Surrogate-model predictions

[ML-predicted HSE06 hybrid DFT] InP, P_In–Cu_i: complex binding energy (EF = Ev + Eg/2, isolated defects minus complex) = 0 eV